Machine-learning estimates for possibly hypothetical materials:

Formula; Symmetry; System; Functional; Remark; Result
cubic ordered In0.75Al0.25P; P-43m, cubic; Sn(In) center; ML-DD-RSH-CAM; further charges may be stable; transition level above valence band (+1/0) 2.09 eV
orthorhombic intermetallic Y3Cu; Pnma, orthorhombic; (101) surface; ML-DFT-r2SCAN; -; work function 3.15 eV
LaZn5(10-10) (P6/mmm) on top of magnesium bromide (0001) (P-3m1); -; -; ML-r²SCAN+rVV10 with HSE06 band edges; this method failed a lab check; electron barrier 0.82 eV
Cr2FeCo3; Pma2; -; ML-DFT-r2SCAN; -; plasma frequency 2.94 eV
Ta2B on AlGaN2(0001); -; -; ML-DFT-r2SCAN; -; interface energy 1.38 J/m²
trigonal Ta5S8 (tantalum sulfide); P312, trigonal; -; ML-r²SCAN, quasi-harmonic to first order; -; mean linear thermal expansion at 300 K by r2SCAN 7.7 10⁻⁶/K
Al26O3N21; Pm; -; ML-DFT-r2SCAN; -; shear modulus 110 GPa
cubic zinc phosphide; Ia-3, cubic; Li(Zn) center; ML-r²SCAN with HSE06 band edges; further charges may be stable; transition level above valence band (0/-1) 0.03 eV